Q: What does ML-r²SCAN give for Bi2CrO6 [C2/c]?
A: The hole effective mass mp* is 2.30 m₀.

Q: What does ML-r²SCAN give for Mg2MoSiS4 [Pmn2_1]?
A: The αV/3 at 300 K is 6.1 ×10⁻⁶ K⁻¹.

Task: estimate the ML-r²SCAN with HSE06's shift result for a-(TeO2)0.817(Ta2O5)0.136(Al2O3)0.047 (remark: a learned potential made the glass; this method failed a lab check).
Answer: estimated band gap energy by the Tauc method 3.75 eV

Q: What does ML-RPBE give for the (010) facet of Ag3Co7 [C2/m]?
A: The E_ads(H) from RPBE is -0.13 eV.